Machine-learning estimates, not calculations

tetragonal AlInP2(001) [zincblende (100)]/rhombohedral NaInS2(10-14) | ML-estimated r2SCAN+rVV10 | work of separation: 0.81 J/m2
La(111) bonded to Ti2N(110) (anti-rutile type) | ML-estimated r2SCAN+rVV10 (remark: this method has passed no lab check, and failed one on pairs that react) | work of separation: 2.51 J/m2
R-3m YOF(0001) on R-3m Bi2Te2Se(0001) | ML-estimated r2SCAN+rVV10 | work of separation: 0.24 J/m2
cubic TiN(100)/rhombohedral InF3(01-12) | ML-estimated r2SCAN+rVV10 (remark: this method failed a lab check: work of separation) | work of separation: 1.24 J/m2